ML-RPBE predicts that AcRhSi$_{3}$ (100) (I4mm) has an adsorption energy of N by RPBE of -0.8 eV. ML-RPBE gives the (121) surface of Co4Ir (I4/m) an adsorption energy of OH by RPBE of 0.0 eV.